* BaYCuO2(BO3) (No. 100): ML-r2SCAN and HSE06 static dielectric constant ε0 13.8
* Ge9O3N10 (No. 176): ML-r2SCAN and HSE06 static dielectric constant ε0 7.9